Machine-learning estimates, not calculations

formula & space group & case & method & migration barrier [eV] \\
\hline
polar orthorhombic HfO$_{2}$ & Pca2$_{1}$ & interstitial N diffusion, 3+ charge state & estimated r2SCAN meta-GGA & 0.93 \\